# Values estimated by a neural network for materials that may not exist (not simulated directly)

With ML-DFT (r2SCAN), we obtain for Cu2ZnH6 (Pnnm, no. 58) a d ln μ/d ln V of the magnetic moment μ of 0.37.
With ML-r²SCAN+rVV10, we obtain for C16H10ZnCl2N10S2 (P-1, no. 2) an energy separation between the two lowest conduction bands of 0.07 eV.
Calculations on Mn28Ir (I-43m, no. 217) with ML-DFT (r2SCAN) yield a volume per atom of 13.8 Å^3/atom.
With ML-r²SCAN+rVV10 shifted to the HSE06 gap, we obtain for Mg4Hg2H10C7Se6 (P2_1/m, no. 11) a refractive index at 589 nm for light polarized along c of 2.28.